{"compound": "amorphous As38Hf21S41", "method": "ML-r2SCAN with HSE06's shift", "remark": "a learned potential made the glass; this method failed a lab check", "predicted Tauc gap [eV]": 1.77}
{"compound": "amorphous Te-S-As (32 at.% S and 21 at.% As, balance Te)", "method": "ML-r2SCAN with HSE06's shift", "remark": "a learned potential made the glass; this method failed a lab check", "predicted Tauc gap [eV]": 0.80}
{"compound": "amorphous S-Ge-Sb (33 at.% Ge and 18 at.% Sb, balance S)", "method": "ML-r2SCAN with HSE06's shift", "remark": "a learned potential made the glass; this method failed a lab check", "predicted Tauc gap [eV]": 0.94}
{"compound": "amorphous Ge-Te-Se-Sb (26 at.% Te, 14 at.% Se and 5 at.% Sb, balance Ge)", "method": "ML-r2SCAN with HSE06's shift", "remark": "a learned potential made the glass; this method failed a lab check", "predicted Tauc gap [eV]": 0.39}
{"compound": "amorphous tin silicon gallium oxide (Si/(Sn+Si+Ga) = 0.25, Ga/(Sn+Si+Ga) = 0.11)", "method": "ML-r2SCAN with HSE06's shift", "remark": "a learned potential made the glass; this method failed a lab check", "predicted Tauc gap [eV]": 2.87}
{"compound": "amorphous magnesium boron oxide (B/(Mg+B) = 0.44)", "method": "ML-r2SCAN with HSE06's shift", "remark": "a learned potential made the glass; this method failed a lab check", "predicted Tauc gap [eV]": 5.99}
{"compound": "amorphous lanthanum hafnium boron oxide (Hf/(La+Hf+B) = 0.21, B/(La+Hf+B) = 0.15)", "method": "ML-r2SCAN with HSE06's shift", "remark": "a learned potential made the glass; this method failed a lab check", "predicted Tauc gap [eV]": 5.36}
{"compound": "amorphous Sn57Ga23As11Ti9 oxide", "method": "ML-r2SCAN with HSE06's shift", "remark": "a learned potential made the glass; this method failed a lab check", "predicted Tauc gap [eV]": 2.93}
{"compound": "amorphous tungsten silicon oxide (Si/(W+Si) = 0.45)", "method": "ML-r2SCAN with HSE06's shift", "remark": "a learned potential made the glass; this method failed a lab check", "predicted Tauc gap [eV]": 4.25}
{"compound": "amorphous As-Ta-Ge-Sb (40 at.% Ta, 8 at.% Ge and 6 at.% Sb, balance As)", "method": "ML-r2SCAN with HSE06's shift", "remark": "a learned potential made the glass; this method failed a lab check", "predicted Tauc gap [eV]": 2.03}
{"compound": "amorphous Co75Si16Y9 oxide", "method": "ML-r2SCAN with HSE06's shift", "remark": "a learned potential made the glass; this method failed a lab check", "predicted Tauc gap [eV]": 3.90}
{"compound": "amorphous lanthanum gallium tantalum oxide (Ga/(La+Ga+Ta) = 0.32, Ta/(La+Ga+Ta) = 0.12)", "method": "ML-r2SCAN with HSE06's shift", "remark": "a learned potential made the glass; this method failed a lab check", "predicted Tauc gap [eV]": 5.01}
{"compound": "amorphous zirconium bismuth phosphorus oxide (Bi/(Zr+Bi+P) = 0.21, P/(Zr+Bi+P) = 0.18)", "method": "ML-r2SCAN with HSE06's shift", "remark": "a learned potential made the glass; this method failed a lab check", "predicted Tauc gap [eV]": 4.43}
{"compound": "amorphous Te-S-As (37 at.% S and 9 at.% As, balance Te)", "method": "ML-r2SCAN with HSE06's shift", "remark": "a learned potential made the glass; this method failed a lab check", "predicted Tauc gap [eV]": 0.70}
{"compound": "amorphous La52Si28Y20 oxynitride with 12% N", "method": "ML-r2SCAN with HSE06's shift", "remark": "a learned potential made the glass; this method failed a lab check", "predicted Tauc gap [eV]": 4.31}
{"compound": "amorphous Ca75Ti25 oxide", "method": "ML-r2SCAN with HSE06's shift", "remark": "a learned potential made the glass; this method failed a lab check", "predicted Tauc gap [eV]": 4.69}
{"compound": "amorphous silicon boron aluminum oxide (Si0.76B0.18Al0.06O1.88)", "method": "ML-r2SCAN with HSE06's shift", "remark": "a learned potential made the glass; this method failed a lab check", "predicted Tauc gap [eV]": 7.90}
{"compound": "amorphous W45Zr45Y10 oxide", "method": "ML-r2SCAN with HSE06's shift", "remark": "a learned potential made the glass; this method failed a lab check", "predicted Tauc gap [eV]": 4.22}
{"compound": "amorphous Se-B (6 at.% B, balance Se)", "method": "ML-r2SCAN with HSE06's shift", "remark": "a learned potential made the glass; this method failed a lab check", "predicted Tauc gap [eV]": 1.50}
{"compound": "amorphous La-As-Ge (32 at.% As and 32 at.% Ge, balance La)", "method": "ML-r2SCAN with HSE06's shift", "remark": "a learned potential made the glass; this method failed a lab check", "predicted Tauc gap [eV]": 1.67}
{"compound": "amorphous Se-Sn-As-Te (33 at.% Sn, 13 at.% As and 5 at.% Te, balance Se)", "method": "ML-r2SCAN with HSE06's shift", "remark": "a learned potential made the glass; this method failed a lab check", "predicted Tauc gap [eV]": 0.89}
{"compound": "a-SiO₂–K₂O–TeO₂ (86.9 mol% SiO₂, 4.7 mol% K₂O, 8.4 mol% TeO₂)", "method": "ML-r2SCAN with HSE06's shift", "remark": "a learned potential made the glass; this method failed a lab check", "predicted Tauc gap [eV]": 5.16}
{"compound": "amorphous Te-Hf-Se-In (15 at.% Hf, 11 at.% Se and 6 at.% In, balance Te)", "method": "ML-r2SCAN with HSE06's shift", "remark": "a learned potential made the glass; this method failed a lab check", "predicted Tauc gap [eV]": 0.86}
{"compound": "amorphous phosphorus aluminum oxide (Al/(P+Al) = 0.3)", "method": "ML-r2SCAN with HSE06's shift", "remark": "a learned potential made the glass; this method failed a lab check", "predicted Tauc gap [eV]": 7.47}